Estimated by a model fitted to DFT

Calculations on La at a Hf site beside C at a Hf site in Hf0.5Zr0.5O2 in hafnia's polar orthorhombic form, with Hf and Zr in alternate (001) planes with ML-predicted HSE06 (remark: shallow levels aren't counted) yield a thermodynamic 0/-1 level above the valence band of 1.18 eV.
Calculations on a complex of Se substituting for O and a Be_i interstitial in baddeleyite (ZrO2) with ML-estimated HSE06 (remark: shallow levels aren't counted) yield a transition level above valence band (+4/+2) of 1.33 eV.
Calculations on the nearest-neighbour configuration of Nb at a site normally held by Hf and Zr occupying one Hf site in monoclinic HfO2 with ML-predicted HSE06 yield a binding energy (positive if they attract) (between neutral defects) of 0 eV.
Calculations on a complex of substitutional P on the C sublattice and the Si vacancy in 4H-SiC with estimated HSE06 (remark: shallow levels aren't counted) yield a CBM-referenced depth of ε(0/-1) of 1.4 eV.
Calculations on the 1NN complex of Si on the As sublattice with W on the Ga sublattice in zinc-blende GaAs (F-43m) with surrogate HSE06 yield a binding energy (positive if they attract) (Fermi level at mid-gap) of 0.66 eV.
Calculations on a single Ag atom replacing Si next to the C_i defect in silicon with surrogate HSE06 yield a binding energy of the complex formed via Ag_Si(0) + C_i(+1) → Ag_Si–C_i(+1) of 1.38 eV.
With surrogate HSE06, we obtain for a Se_N substitution paired with a missing Si atom in β-Si3N4 (remark: shallow levels aren't counted) a E(+1/0) − E_VBM of 0.61 eV.
Calculations on the Cd_Al-V_Al pair [-3] in α-Al2O3 with ML-r2SCAN yield a migration barrier of 2.46 eV.
Calculations on interstitial Li beside an extra, interstitial Ga atom in β-Ga2O3 with estimated HSE06 (remark: shallow levels aren't counted) yield a +4/+2 thermodynamic level below the CBM of 0.97 eV.
With ML-predicted HSE06, we obtain for Hf on Ga's site next to Sc on Ga's site in wurtzite GaN a reaction energy gain for Hf_Ga(+1) + Sc_Ga(0) → Hf_Ga–Sc_Ga(+1) of 0.1 eV.
With ML-predicted HSE06, we obtain for Nb on Al's site next to a vacancy of N in wurtzite AlN a binding energy (positive if they attract) (between neutral defects) of 2.6 eV.
With estimated r2SCAN, we obtain for interstitial Cr [+2] in Ge (diamond-cubic) a kinetic barrier to long-range diffusion of 0.52 eV.
With ML-HSE06, we obtain for Ag on the C sublattice immediately neighbouring the Fe-on-C substitution in C (Fd-3m) a binding energy when E_F lies at the valence band's top of 4.12 eV.
Calculations on S on O's site next to Sb on Zn's site in wurtzite ZnO with ML-predicted HSE06 yield a binding energy (positive if they attract) (S_O(0) + Sb_Zn(+2) → S_O–Sb_Zn(+2)) of 0.01 eV.
With estimated HSE06, we obtain for the Al_B-Sb_B pair in bulk hexagonal BN an energy gain upon Al_B(0) + Sb_B(-1) → Al_B–Sb_B(-1) of 0.75 eV.
With ML-predicted HSE06, we obtain for substitutional Y on the Zn sublattice diffusing with a Zn vacancy with charge -1 in ZnS (zinc-blende) a kinetic barrier to long-range diffusion of 1.6 eV.